(102) BaRh$_2$As$_2$ surface (space group #139) / ML-DFT (r2SCAN) / work function 3.60 eV
BaTi on amorphous HfO2 / ML-DFT (r2SCAN) (remark: a learned potential made the glass) / unrelaxed work of separation 2.63 J/m²
PdSn contact to 3C-SiC(001) / ML-DFT (r2SCAN) / interface energy 1.53 J/m²
(01$\bar{1}$8) Y$_5$AsSe$_4$ surface (space group #166) / ML-DFT (r2SCAN) / work function 2.67 eV
BMo$_2$Ir$_2$ (space group #139) / ML-DFT (r2SCAN) / bulk modulus 317 GPa
ordered Sc$_{0.125}$Ga$_{0.875}$N (space group #8), manganese atom occupying a gallium lattice site (Mn$_\text{Ga}$) / ML-r²SCAN with HSE06 band edges (remark: further charges may be stable) / transition level above valence band (+1/0) 1.45 eV
Mo$_2$B contact to AlP(001) / ML-DFT (r2SCAN) / interface energy 1.60 J/m²
(001) Sc$_3$Ni$_7$P$_4$ surface (space group #12) / ML-DFT (r2SCAN) / surface energy 1.75 J/m2
TaNbSb$_2$C (space group #164) / ML-DFT (r2SCAN) / resistivity at 300 K 30.6 μΩ cm
In0.1875Al0.0625Ga0.75As/Al0.375Ga0.625As0.8125Sb0.1875 on InP(001) / ML-HSE06 + spin-orbit coupling (remark: this method failed a lab check) / hole barrier from the first layer into the second -0.01 eV
a-Te$_{0.48}$Se$_{0.4}$Sb$_{0.12}$ / ML-r²SCAN with HSE06's shift (remark: a learned potential made the glass; this method failed a lab check) / estimated Tauc gap 0.69 eV
ordered Mg$_{0.5}$Hg$_{0.25}$Zn$_{0.25}$S (space group #121), hydrogen at an interstitial site (H$_\text{i}$), at the chemical potential limit most favorable to the defect / ML-r²SCAN+rVV10 with HSE06 band edges (remark: further charges may be stable) / formation energy with Fermi level in mid gap 1.15 eV
amorphous C60Al23Nb17 at 3.587 g/cm³ / ML-DFT (r2SCAN) (remark: a learned potential made the glass) / static dielectric constant 14.6
C$_{13}$H$_8$Br$_2$O (space group #37) / ML-r²SCAN+rVV10 / estimated band gap 2.96 eV
GaTcO$_4$ (space group #139) / ML-DFT (r2SCAN) / formation energy -1.66 eV/atom
Tb$_3$Ir$_3$Ga$_8$ (space group #71) / ML-PBEsol + spin-orbit coupling / resistivity at 300 K 73 μΩ cm
AgAcO2 (space group P2/c) / ML-DFT (r2SCAN) / shear modulus 21.9 GPa
Sr$_2$SiO$_4$ (distrontium silicate) (space group #62), oxygen self-interstitial (O$_\text{i}$) / ML-hybrid DFT (HSE06) (remark: further charges may be stable) / transition level above valence band (+1/0) 0.79 eV
VMo$_3$B$_4$ (space group #38) / ML-DFT (r2SCAN) / shear modulus 214 GPa
In4Hf (space group I4/mmm) / ML-DFT (r2SCAN) / estimated band gap 0.00 eV
Bi8VSn7O28 (space group P1) / ML-DFT (r2SCAN) / estimated band gap 1.00 eV
RhGe$_2$ (space group #194) / ML-DFT (r2SCAN) / shear modulus 37.3 GPa
Ba2P2TeO9 (space group P-1), C on O's site / ML-hybrid DFT (HSE06) (remark: further charges may be stable) / transition level above valence band (+1/0) 2.73 eV
amorphous SiO$_2$/HfO$_2$ stack with an oxide layer whose cations are 50% lutetium and 50% phosphorus / ML-DFT (r2SCAN) (remark: a learned potential made the glass; this method failed a lab check; the HfO2 is largely crystalline) / threshold shift -0.267 V
In$_2$SCl$_2$ (space group #166) / ML-DFT (r2SCAN) / shear modulus 8.4 GPa
Na2ZrTeS2 (space group P21) / ML-r²SCAN+rVV10 / estimated band gap 1.40 eV
1L MoTe$_2$ covered by TaO$_{1.82}$N$_{0.45}$ / ML-r²SCAN with hybrid band edges (remark: a learned potential made the glass; this method failed a lab check) / electron barrier 0.27 eV
film of hexagonal TaSi$_2$(10$\bar{1}$0) on hexagonal MoS$_2$(0001) / ML-r²SCAN+rVV10 with HSE06 band edges (remark: this method failed a lab check) / electron barrier 0.50 eV
BaLuMnN4 (space group P21/m) / ML-hybrid DFT (HSE06) / electronic permittivity 5.83
film of orthorhombic BaSiO$_3$(001) on trigonal CaMg$_2$Sb$_2$(0001) / ML-r²SCAN+rVV10 with HSE06 band edges / valence offset (film less substrate) -4.42 eV
a-Ti$_{0.66}$Ta$_{0.34}$O$_{2.17}$ / ML-r²SCAN+rVV10 (remark: a learned potential made the glass) / formation energy -3.19 eV/atom
(0001) HgHf$_4$S$_3$ surface (space group #194) / ML-DFT-PBEsol / work function 4.34 eV